Neural-network predictions for materials that may not exist:

ML-r2SCAN with HSE06's shift predicts that amorphous Pd60Si19Ge12Ga9 oxide (remark: a learned potential made the glass; this method failed a lab check) has a predicted Tauc optical gap of 3.45 eV.